Estimates, from a fitted model

# ML-estimated atomic volume [Å³]; ML-estimated Debye temperature θ_D [kelvin]; ML-estimated melting point [K]; ML-estimated formation enthalpy [eV per atom]
Cs2Ba3H2I8O | 39, 109, 820, -1.76
CuRb6N4Ta3 | 24, 192, 1200, -0.49
Lu2Be2GeO7 | 10.6, 524, 2000, -3.18
HoPd3P (holmium palladium phosphide) | 16.2, 234, 1600, -1.01
Na2As4PdC4S4 | 22, 191, 640, -0.04
InAlBi1.92S0.08 (indium aluminum bismuth sulfide) | 33, 161, 630, -0.05
Bi3Si5Ga15O37 | 11.4, 465, 1500, -2.30
LiCo(SO4)Cl | 13.3, 383, 930, -1.69